According to ML-HSE06, a NaSrSF(1 0 1) slab (No. 129) (from the bulk band edges) has an ionization energy of 4.93 eV.
At the ML-r²SCAN+U level, a Co5La2Na3O15(1 0 2) slab (No. 61) (from the bulk band edges) shows an ionization energy of 5.51 eV.
According to ML-HSE06, a HfGdRbO4(1 0 0) slab (No. 113) (from the bulk band edges) has an ionization energy of 5.01 eV.
According to ML-r2SCAN, the (001) surface of Y2O3 (Pbca) (from the bulk band edges) has an ionization energy of 6.28 eV.
According to ML-r2SCAN, the (100) surface of RbKPdTeO5 (P-1) (from the bulk band edges) has an ionization energy of 3.60 eV.
According to ML-HSE06, the (11-20) face of calcium zinc oxysulfide (CaZnOS) (No. 186) (from the bulk band edges) has an ionization energy of 5.74 eV.
At the ML-HSE06 level, a TiZr2O6(2 1 3) slab (No. 141) (from the bulk band edges) shows an ionization energy of 8.08 eV.
At the ML-HSE06 level, the (132) surface of Ce2SeCl2F2 (P-1) (from the bulk band edges) shows an ionization energy of 6.17 eV.
According to ML-r2SCAN, a HfNF(0 1 1) slab (No. 14) (from the bulk band edges) has an ionization energy of 5.32 eV.
At the ML-r2SCAN level, the (001) surface of K4B9S9 (P-1) (from the bulk band edges) shows an ionization energy of 4.97 eV.
At the ML-r2SCAN level, the (0001) face of chromium sesquiselenide (Cr2Se3) (No. 163) (from the bulk band edges) shows an ionization energy of 5.10 eV.
According to ML-HSE06, the (10-11) face of gallia (Ga2O3) (No. 167) (from the bulk band edges) has an ionization energy of 9.27 eV.
At the ML-HSE06 level, the (100) surface of Ba2BiIrO6 (P-1) (from the bulk band edges) shows an ionization energy of 3.60 eV.
According to ML-r2SCAN, a B10O9N4(1 1 0) slab (No. 4) (from the bulk band edges) has an ionization energy of 7.48 eV.
According to ML-r2SCAN, the (010) surface of NaZn(CO3)(OH) (Pmn21) (from the bulk band edges) has an ionization energy of 6.29 eV.
At the ML-HSE06 level, a U3Sm6P2H2S19(1 2 -2) slab (No. 2) (from the bulk band edges) (remark: 4f levels left out) shows an ionization energy of 5.98 eV.